* β-(In0.25Ga0.75)2O3/β-Al0.75In0.25GaO3 grown on β-Ga2O3(−201): an ML model of a dielectric-dependent hybrid + SOC (remark: this method failed a lab check) barrier height for electrons going from the first layer to the second layer 0.7 eV